# Estimates from a network trained on simulations for known or invented materials (not simulated directly)

According to ML-r2SCAN meta-GGA, Cu₂InGaSnS₃ (No. 1) (remark: without LO-TO splitting) has a highest-frequency Γ mode without LO–TO splitting of 320 cm⁻¹.

At the ML-r2SCAN meta-GGA level, the VRh/AlGaAs₂(001) metal-semiconductor junction shows an interfacial energy per unit area (γ_int) of 0.50 J m⁻².

At the ML-r²SCAN with HSE06 band edges level, N vacancy in Ba6RhN2I3 (C2/m) (remark: further charges may be stable) shows a (+/0) donor level above the valence band of 1.93 eV.

At the ML-HSE06 hybrid DFT level, BaEr₂MgO₅ (No. 71) shows a high-frequency dielectric constant of 3.76.

At the ML-r²SCAN+rVV10 level, ScRh₃(100) (Pm-3m) on a Ta₂Se(001) (P4/nmm) substrate (remark: this method failed a lab check) shows a work of interfacial separation of 1.74 J m⁻².

According to ML-r2SCAN meta-GGA, a neutral niobium monovacancy in CuNb₂Se₆ (No. 14) (Nb-rich) has a defect formation enthalpy ΔHf of 4.53 eV.

At the ML-r2SCAN meta-GGA level, the (131) surface of Mg3Ag10Sn9Pd2 (Cmmm) shows a ΔE_H₂O* (r2SCAN) of -0.72 eV.

According to ML-r²SCAN0, ZnCd₇Si₁₂O₃₂ (No. 155) has a high-frequency dielectric constant of 2.83.

According to ML-r2SCAN meta-GGA, VPd on top of a-HfSiO₄ (remark: a learned potential made the glass) has an unrelaxed work of separation of 1.08 J m⁻².

At the ML-r²SCAN+rVV10 level, calcium thiocyanate (No. 63) shows a predicted bandgap of 3.78 eV.

At the ML-r²SCAN with HSE06's shift level, amorphous Co63Si22B10Sr5 oxide (remark: a learned potential made the glass; this method failed a lab check) shows a predicted optical gap E_opt from Tauc extrapolation of 4.08 eV.

At the ML-r2SCAN meta-GGA level, a Pd₂Pt₃P₂(141) slab (No. 72) shows a surface energy γ of 1.15 J m⁻².